# A fitted model's guesses for known or invented materials (not simulated directly)

## Hf1 In1 Rh1 Ru1 [F-43m, No. 216]
ML-r²SCAN results
largest phonon band gap: 3 cm-1

## Y3AgSiTe7 [P63]
ML-r²SCAN+rVV10 results
energy offset between the first and second valence bands: 0.00 eV

## Ca3 Ga8 Mg3 [Immm, No. 71]
ML-r²SCAN results
AU: 0.3

## Cs2Li4Tc3Mo3I27 [P3m1]
ML-r²SCAN+rVV10 results
mass per unit volume: 5.0 g/cm^3

## As1 Br1 Hg3 O4 [P2₁3, No. 198]
ML-r²SCAN results
ΘD from the first moment of the phonon DOS: 491 K

## BiSnTaO6 [P-31c]
ML-r²SCAN results
binding energy E_pol of a hole polaron: 133 meV

## Ag1 Ba3 Cs9 Te8 [Cc, No. 9]
ML-r²SCAN+rVV10 shifted to the HSE06 gap results
Δn (long-wavelength limit): 0.020

## KBaBr3 [R-3]
ML-r²SCAN results
energy offset between the first and second valence bands: 0.00 eV

## Al1 Te4 Y4 [C2/m, No. 12]
ML-r²SCAN+rVV10 results
phonon contribution to the Helmholtz free energy (T = 298 K): -43 meV atom⁻¹

## Au1 B6 O4 [P-3, No. 147]
ML-r²SCAN results
electronic density of states at the Fermi level N(EF): 0.050 per eV per atom

## F6 In1 Li3 [Cmmm, No. 65]
ML-r²SCAN with spin–orbit coupling results
conduction-band spin splitting: 0 meV

## Ca1 Mn1 O12 Sr3 Ti3 [Pma2, No. 28]
ML-r²SCAN+U results
estimated direct band gap: 1.4 eV

## Ag12 Bi2 Co2 La5 Ru1 [P4/mmm, No. 123]
ML-r²SCAN results
stiffness matrix element C12: 58 GPa

## Ca3 Mg5 [I-4m2, No. 119]
ML-r²SCAN results
reflectance at the dip: 68 %

## Bi1 Co1 V1 [F-43m, No. 216]
ML-r²SCAN results
magnitude of the piezoelectric charge constant under hydrostatic pressure: 1.0 pC/N

## Al4 La1 Rh4 Y6 Zn4 [P-6m2, No. 187]
ML-r²SCAN results
RMS Fermi velocity: 3.0 ×10⁵ m/s